Machine-learning estimates, not calculations

* h-BN [P63/mmc], Y on B's site next to interstitial vanadium (V, which isn't a vacancy): surrogate HSE06 (remark: shallow levels aren't counted) double donor level (+/2+) above E_v 2.15 eV
* silicon, pair made of an interstitial Mn atom and substitutional As: ML-estimated HSE06 (remark: shallow levels aren't counted) donor level (0/+) above E_v 0.86 eV
* theta-aluminum oxide, pair made of K on the Al site and an Al antisite on the O site: surrogate HSE06 (remark: shallow levels aren't counted) transition level (+/3+) above E_v 2.58 eV
* beta-gallium(III) oxide [C2/m], pair made of an interstitial Mn atom and a Ga vacancy defect: surrogate HSE06 (remark: shallow levels aren't counted) donor level (0/+) above E_v 1.77 eV
* C [Fd-3m], interstitial C next to interstitial F: ML-HSE06 (remark: shallow levels aren't counted) acceptor level (-/0) above E_v 2.34 eV
* monoclinic hafnia [P21/c], pair made of Sc on the Hf site and As on the O site: ML-predicted HSE06 (remark: shallow levels aren't counted) transition level (4+/6+) above E_v 1.11 eV
* gallium(III) phosphide, pair made of Ta on the Ga site and Si on the Ga site: surrogate HSE06 (remark: shallow levels aren't counted) donor level (0/+) above E_v 1.92 eV
* hexagonal lanthana [P-3m1], pair made of an interstitial Mn atom and Al on the La site: ML-predicted HSE06 (remark: shallow levels aren't counted) transition level (4+/5+) above E_v 1.04 eV
* IGZO [P2/m], pair made of Y on the In site and Ta on the Zn site, an ordered alloy: ML-estimated HSE06 (remark: shallow levels aren't counted) triple donor level (2+/3+) above E_v 2.39 eV
* aluminum nitride, pair made of B on the Al site and As on the N site: surrogate HSE06 (remark: shallow levels aren't counted) double donor level (+/2+) above E_v 1.19 eV
* monoclinic ZrO2 [P21/c], F on O's site next to In on Zr's site: ML-predicted HSE06 (remark: shallow levels aren't counted) transition level (2-/0) above E_v 5.01 eV
* beta-silicon nitride, pair made of an interstitial Mn atom and In on the Si site: ML-predicted HSE06 (remark: shallow levels aren't counted) donor level (0/+) above E_v 2.4 eV
* 4H-silicon carbide, pair made of N on the Si site and Br on the Si site: ML-estimated HSE06 (remark: shallow levels aren't counted) acceptor level (-/0) above E_v 2.7 eV
* diamond-cubic Ge [Fd-3m], C on Ge's site next to Se on Ge's site: ML-predicted HSE06 (remark: shallow levels aren't counted) double donor level (+/2+) above E_v 0.3 eV
* fluorite calcium fluoride, pair made of a Ca vacancy defect and Ti on the Ca site: ML-predicted HSE06 (remark: shallow levels aren't counted) double donor level (+/2+) above E_v 1.02 eV
* indium(III) phosphide, pair made of Sb on the In site and As on the In site: ML-predicted HSE06 (remark: shallow levels aren't counted) double donor level (+/2+) above E_v 0.93 eV
* zircon-type ZrSiO4, pair made of an O vacancy defect and Fe on the Zr site: ML-predicted HSE06 (remark: shallow levels aren't counted) triple acceptor level (3-/2-) above E_v 6.32 eV
* alpha-quartz GeO2 [P3121], In on Ge's site next to S on O's site: ML-HSE06 (remark: shallow levels aren't counted) donor level (0/+) above E_v 2.16 eV
* HfZrO4 [Pc], Al on Hf's site next to a vacancy of Zr, an ordered alloy: ML-predicted HSE06 (remark: shallow levels aren't counted) transition level (5-/3-) above E_v 2.22 eV
* rutile SnO2 [P42/mnm], Nb on Sn's site next to Si on O's site: estimated HSE06 (remark: shallow levels aren't counted) transition level (+/3+) above E_v 1.83 eV
* CuAu-I ordered InGaAs2 [P-4m2], interstitial Cl next to interstitial H, an ordered alloy: surrogate HSE06 (remark: shallow levels aren't counted) transition level (0/2+) above E_v 0.05 eV
* cubic BAs [F-43m], interstitial C next to interstitial K: ML-HSE06 (remark: shallow levels aren't counted) acceptor level (-/0) above E_v 1.8 eV
* disilicon dinitride oxide [Cmc21], pair made of an interstitial Cr atom and Fe on the Si site: estimated HSE06 (remark: shallow levels aren't counted) donor level (0/+) above E_v 1.77 eV
* alpha-quartz silicon dioxide [P3221], pair made of an interstitial Fe atom and an O vacancy defect: ML-estimated HSE06 (remark: shallow levels aren't counted) acceptor level (-/0) above E_v 7.12 eV
* bixbyite In2O3 [Ia-3], Sn on In's site next to interstitial N: ML-predicted HSE06 (remark: shallow levels aren't counted) double donor level (+/2+) above E_v 1.63 eV
* gallium(III) arsenide, pair made of Fe on the Ga site and Ca on the Ga site: ML-estimated HSE06 (remark: shallow levels aren't counted) double acceptor level (2-/-) above E_v 0.83 eV
* zinc-blende ZnS [F-43m], pair made of Sn on the Zn site and Na on the Zn site: ML-estimated HSE06 (remark: shallow levels aren't counted) transition level (-/+) above E_v 2.34 eV
* zinc(II) oxide, pair made of N on the O site and F on the O site: ML-predicted HSE06 (remark: shallow levels aren't counted) donor level (0/+) above E_v 0.9 eV
* bixbyite yttria, pair made of an interstitial Li atom and Hf on the Y site: ML-HSE06 (remark: shallow levels aren't counted) acceptor level (-/0) above E_v 5.56 eV
* wurtzite beryllia, pair made of an interstitial H atom and Te on the O site: ML-HSE06 (remark: shallow levels aren't counted) transition level (+/3+) above E_v 1 eV
* hafnon (hafnium orthosilicate), pair made of Ge on the Hf site and Ga on the Hf site: ML-estimated HSE06 (remark: shallow levels aren't counted) acceptor level (-/0) above E_v 0.83 eV
* gallium(III) nitride, pair made of a native Ga interstitial and a native Ga interstitial: estimated HSE06 (remark: shallow levels aren't counted) double donor level (+/2+) above E_v 2.78 eV